Estimates, from a fitted model

Li0.13Ag0.87InSe2 is known to have a room-temperature ML-estimated band gap of 0.79 eV.
Product: CdSe0.17Te0.83
ML-estimated band gap: 1.59 electron volts